ML estimates for materials that may not exist

According to ML-DFT (r2SCAN), 6H-SiC(0001) contacted by ScIr₂ has an interface energy of 0.94 J/m².
At the ML-DFT (r2SCAN) level, Si(111) contacted by ZrN, with Be segregation shows an interface energy of 1.35 J/m².
At the ML-DFT (r2SCAN) level, InAlP₂(001) contacted by VCoSi shows an interface energy of 1.37 J/m².
According to ML-DFT (r2SCAN), CaGe on InAs(001) has an interface energy of -0.43 J/m².
At the ML-DFT (r2SCAN) level, InAlAs₂(110) contacted by Ni₂Ga₃ shows an interface energy of 1.07 J/m².
According to ML-DFT (r2SCAN), GaAs(100) contacted by VPt₃ has an interface energy of 0.57 J/m².
At the ML-DFT (r2SCAN) level, Nb3Au on F-terminated diamond(001) shows an interface energy of -1.91 J/m².
According to ML-DFT (r2SCAN), GaN(0001̄) contacted by ScAu has an interface energy of 0.43 J/m².
At the ML-DFT (r2SCAN) level, 6H-SiC(0001̄) contacted by Be₄B shows an interface energy of 1.87 J/m².
At the ML-DFT (r2SCAN) level, N-terminated diamond(100) contacted by Zn shows an interface energy of 3.21 J/m².
According to ML-DFT (r2SCAN), Si(110) contacted by NiAs₂, with Ga segregation has an interface energy of 0.75 J/m².
According to ML-DFT (r2SCAN), O-terminated diamond(100) contacted by Nb₃Te has an interface energy of -3.90 J/m².
According to ML-DFT (r2SCAN), Pt7Cu on CdSe(000-1) has an interface energy of 0.80 J/m².
According to ML-DFT (r2SCAN), MoN on AlAs(001) has an interface energy of -2.91 J/m².
At the ML-DFT (r2SCAN) level, Ga₂AsSb(110) contacted by Zr₂Ni shows an interface energy of -0.37 J/m².
According to ML-DFT (r2SCAN), LaCu2 on AlN(10-10) has an interface energy of 1.34 J/m².
At the ML-DFT (r2SCAN) level, Si(100) contacted by ZrBi, with Ge segregation shows an interface energy of 0.51 J/m².
At the ML-DFT (r2SCAN) level, InP(100) contacted by Ta₃Sb shows an interface energy of 0.43 J/m².
At the ML-DFT (r2SCAN) level, ZnO(0001̄) contacted by Al shows an interface energy of -5.69 J/m².
At the ML-DFT (r2SCAN) level, V3Pd on 6H-SiC(0001) shows an interface energy of 1.44 J/m².
At the ML-DFT (r2SCAN) level, GaN(101̄0) contacted by LaH₂ shows an interface energy of 0.41 J/m².
According to ML-DFT (r2SCAN), CdZnTe₂(001) contacted by NiGa has an interface energy of 0.95 J/m².
At the ML-DFT (r2SCAN) level, AlGaAs₂(110) contacted by LaGe shows an interface energy of -0.40 J/m².
At the ML-DFT (r2SCAN) level, 4H-SiC(0001) contacted by K shows an interface energy of 2.26 J/m².